Formula	Theory	Result
SrV2O6 (101)/Sr2PdO3 (001) interface	ML-r2SCAN+rVV10 with HSE06 band edges	valence band lineup (SrV2O6 measured from Sr2PdO3) -2.62 eV
I4/mmm Sr4As2O(001) on P2/c ScNbO4(010)	ML-r2SCAN+rVV10 with HSE06 band edges	valence band lineup (Sr4As2O measured from ScNbO4) 3.67 eV